{"compound": "bilayer FeI2", "method": "ML-r2SCAN+rVV10", "remark": "this method failed a lab check", "work of separation [J/m²]": 0.216}
{"compound": "bilayer (IO)2SeO4", "method": "ML-r2SCAN+rVV10", "remark": "this method failed a lab check", "work of separation [J/m²]": 0.385}
{"compound": "bilayer Nb2NiSe6", "method": "ML-r2SCAN+rVV10", "remark": "this method failed a lab check", "work of separation [J/m²]": 0.347}
{"compound": "bilayer Mg2CuO2I2", "method": "ML-r2SCAN+rVV10", "remark": "this method failed a lab check", "work of separation [J/m²]": 0.253}
{"compound": "bilayer TaNi2Se2", "method": "ML-r2SCAN+rVV10", "remark": "this method failed a lab check", "work of separation [J/m²]": 0.369}
{"compound": "bilayer InGeTe3", "method": "ML-r2SCAN+rVV10", "remark": "this method failed a lab check", "work of separation [J/m²]": 0.264}
{"compound": "bilayer Hf2PNi2", "method": "ML-r2SCAN+rVV10", "remark": "this method failed a lab check", "work of separation [J/m²]": 0.405}
{"compound": "bilayer CuAsSe", "method": "ML-r2SCAN+rVV10", "remark": "this method failed a lab check", "work of separation [J/m²]": 0.383}
{"compound": "bilayer SrTeO3", "method": "ML-r2SCAN+rVV10", "remark": "this method failed a lab check", "work of separation [J/m²]": 0.360}
{"compound": "bilayer InBr3", "method": "ML-r2SCAN+rVV10", "remark": "this method failed a lab check", "work of separation [J/m²]": 0.176}
{"compound": "bilayer ZnAs2O4", "method": "ML-r2SCAN+rVV10", "remark": "this method failed a lab check", "work of separation [J/m²]": 0.353}
{"compound": "bilayer V2Se", "method": "ML-r2SCAN+rVV10", "remark": "this method failed a lab check", "work of separation [J/m²]": 0.489}
{"compound": "bilayer PbBi2Hf4", "method": "ML-r2SCAN+rVV10", "remark": "this method failed a lab check", "work of separation [J/m²]": 0.444}
{"compound": "bilayer InSBr", "method": "ML-r2SCAN+rVV10", "remark": "this method failed a lab check", "work of separation [J/m²]": 0.204}
{"compound": "bilayer K2Pt(OH)6", "method": "ML-r2SCAN+rVV10", "remark": "this method failed a lab check", "work of separation [J/m²]": 0.557}
{"compound": "bilayer YOCl", "method": "ML-r2SCAN+rVV10", "remark": "this method failed a lab check", "work of separation [J/m²]": 0.266}
{"compound": "bilayer B2S2O9", "method": "ML-r2SCAN+rVV10", "remark": "this method failed a lab check", "work of separation [J/m²]": 0.239}
{"compound": "bilayer SnBi2Te4", "method": "ML-r2SCAN+rVV10", "remark": "this method failed a lab check", "work of separation [J/m²]": 0.310}
{"compound": "bilayer Sb2Se2S", "method": "ML-r2SCAN+rVV10", "remark": "this method failed a lab check", "work of separation [J/m²]": 0.297}
{"compound": "bilayer TaPtTe5", "method": "ML-r2SCAN+rVV10", "remark": "this method failed a lab check", "work of separation [J/m²]": 0.348}
{"compound": "bilayer NiF2", "method": "ML-r2SCAN+rVV10", "remark": "this method failed a lab check", "work of separation [J/m²]": 0.319}
{"compound": "bilayer AuI", "method": "ML-r2SCAN+rVV10", "remark": "this method failed a lab check", "work of separation [J/m²]": 0.262}
{"compound": "bilayer SiBiP2Se6", "method": "ML-r2SCAN+rVV10", "remark": "this method failed a lab check", "work of separation [J/m²]": 0.259}
{"compound": "bilayer Nb2Se3", "method": "ML-r2SCAN+rVV10", "remark": "this method failed a lab check", "work of separation [J/m²]": 0.373}
{"compound": "bilayer Li2WS4", "method": "ML-r2SCAN+rVV10", "remark": "this method failed a lab check", "work of separation [J/m²]": 0.179}
{"compound": "bilayer PBr3", "method": "ML-r2SCAN+rVV10", "remark": "this method failed a lab check", "work of separation [J/m²]": 0.178}
{"compound": "bilayer SrMgP2S6", "method": "ML-r2SCAN+rVV10", "remark": "this method failed a lab check", "work of separation [J/m²]": 0.227}
{"compound": "bilayer TlSiTe3", "method": "ML-r2SCAN+rVV10", "remark": "this method failed a lab check", "work of separation [J/m²]": 0.307}
{"compound": "MgBr2 bilayer (space group No. 164)", "method": "ML-r2SCAN+rVV10", "remark": "this method failed a lab check", "work of separation [J/m²]": 0.175}
{"compound": "bilayer (BrO)2SeO4", "method": "ML-r2SCAN+rVV10", "remark": "this method failed a lab check", "work of separation [J/m²]": 0.256}
{"compound": "bilayer MnTiTe3", "method": "ML-r2SCAN+rVV10", "remark": "this method failed a lab check", "work of separation [J/m²]": 0.337}
{"compound": "bilayer NbCoTe4", "method": "ML-r2SCAN+rVV10", "remark": "this method failed a lab check", "work of separation [J/m²]": 0.365}